Estimates, from a fitted model

For each compound: ML-estimated bandgap [electronvolts]; ML-estimated hardness H [GPa]; ML-estimated zero-frequency dielectric constant; ML-estimated mean atomic volume [Å³]; ML-estimated θ_D [K]
Ba4CN4 is 1.90, 2.64, 20.2, 22.0, 190
Co2Cs3I9 [P6_3/mmc] is 1.88, 0.75, 6.8, 41.0, 100
As0.94Sb0.06 is 0.77, 1.77, 33.4, 22.6, 260
Dy3Al0.5Sn0.1Si0.9S7 is 2.57, 4.58, 15.4, 20.9, 300
Y0.05PdS0.95 is 0.76, 3.78, 17.4, 17.03, 270
Sn5S7 is 1.06, 1.17, 20.9, 23.6, 220
RbKAgVS4 is 1.80, 1.22, 8.3, 27.3, 190
Cu1.8Ag0.2SnS3 is 1.09, 2.62, 13.4, 20.4, 270
LiSmP2S6 is 2.66, 2.42, 11.6, 21.2, 260
LiSi1.8C0.2N3 is 6.12, 14.5, 8.7, 10.13, 890
CoC2N2 is 3.38, 3.69, 5.2, 15.60, 330
As0.01P1.99O3 [P2_1/c] is 5.57, 2.34, 5.01, 15.64, 280
Sn0.6Ti0.4O2 is 3.44, 10.5, 25.5, 11.28, 620
Ga4Zn3VLiS12 is 2.43, 3.59, 8.7, 21.0, 300
InCaRbS3 is 3.29, 1.58, 9.8, 27.6, 220
Al0.36In0.64P is 2.21, 5.4, 11.3, 23.5, 350